{"compound": "Nd-Co-Al compound NdCo₂Al", "space_group": "C2/m, #12", "method": "ML-r2SCAN", "reflectance at 650 nm [%]": 57.5}
{"compound": "Ca₃Ge₂In₄Mg₄Sr₃", "space_group": "P3, #143", "method": "ML-r2SCAN", "reflectance at 650 nm [%]": 55.0}
{"compound": "Ca₂CoCu₂La₈Ru₃", "space_group": "Cmcm, #63", "method": "ML-r2SCAN", "reflectance at 650 nm [%]": 55.2}
{"compound": "Tc-Co-Ir compound Tc₆CoIr₃", "space_group": "P2₁/m, #11", "method": "ML-r2SCAN", "reflectance at 650 nm [%]": 66.0}
{"compound": "La-Cu-Ni-Pt compound La₃Cu₂Ni₉Pt₂", "space_group": "Cm, #8", "method": "ML-r2SCAN", "reflectance at 650 nm [%]": 60.5}
{"compound": "Zr-Ti-Co compound ZrTi₄Co", "space_group": "Cmmm, #65", "method": "ML-r2SCAN", "reflectance at 650 nm [%]": 59.6}
{"compound": "Al-Zn-Ga-Ag compound AlZnGa₄Ag₄", "space_group": "P3, #143", "method": "ML-r2SCAN", "reflectance at 650 nm [%]": 77.8}
{"compound": "Hf₂SSe₃Y₆", "space_group": "C2/m, #12", "method": "ML-r2SCAN", "reflectance at 650 nm [%]": 45.3}